ML-r2SCAN meta-GGA gives rhombohedral FeF3 in R-3c (at 300 K) a phonon thermal conductivity of 7.2 W/m·K.
ML-r2SCAN meta-GGA predicts that hexagonal NaBH4 in P63mc has an electron effective mass along the c axis of 0.96 m0.